-- ML-estimated refractive index of Al₃V₅F₁₉ is 1.5

The material of interest, GeC, has an ML-estimated refractive index n of 2.76.

Furthermore, CsNi₂Br₅ exhibits an ML-estimated refractive index of 1.8.